Estimated by a model fitted to DFT

[surrogate r2SCAN+rVV10] P6/mmm YB2 (10-11) grown on P-3m1 SnS2 (0001) (remark: this method failed a lab check: work of separation): work of separation per unit area = 2.23 J m⁻²
[surrogate r2SCAN+rVV10] C2/c SrAl4O7 (100) grown on R3m InSe (0001): work of separation per unit area = 0.31 J m⁻²